Learned estimates of DFT results for known or invented materials (not calculations):

Cu4Te3 in Pmmn, no. 59 by ML-DFT (r2SCAN) => wavelength (dip in reflectance) 611 nm
MgRhTiS4 in Cm by ML-DFT (r2SCAN) => elastic constant (C66) 31.4 GPa
cadmium(II) telluride (CdTe) in Cm, no. 8 by ML-r2SCAN+rVV10 shifted to the HSE06 gap => refractive index at long wavelengths 2.67
Hf2Ni4Ge5W2O22 in Fmmm by ML-r2SCAN+U => minimum lattice thermal conductivity 1.61 W/(m K)
Na7O2I2Cl in I4/mmm by ML-DFT (r2SCAN) => distance to the next valence band 0.000 eV
Al7NiSr2 in P-4m2, no. 115 by ML-DFT (r2SCAN) => elastic constant (C66) 36.3 GPa
amorphous Hf0.64Al0.36O1.82 by ML-r2SCAN+rVV10 (remark: a learned potential made the glass) => mean coordination of the cations 5.81
As4B3Zn3Te3 in P3 by ML-rev-vdW-DF2 => net magnetic moment 0.000 μB/atom